Output of a DFT surrogate for known or invented materials (not simulated directly):

At the ML-r2SCAN+rVV10 level, melt-quenched amorphous H₅₁N₁₆Si₃₃ (2.268 g/cm3) (remark: a learned potential made the glass) shows an energy of formation of -0.2 eV per atom. At the ML-r2SCAN with HSE06 band edges level, the ZrRuSi/BeTe (001) contact (remark: this method failed a lab check) shows an electron barrier height of 1.9 eV. At the ML-DFT-r2SCAN level, Tb₂AuMg₆Si₄ (R3̄m) shows an elastic shear modulus of 49 GPa. According to ML-r2SCAN with hybrid band edges, amorphous Al1O1.29N0.14 on Ge (remark: a learned potential made the glass; this method failed a lab check) has a CBO (barrier for electrons) of 2.6 eV.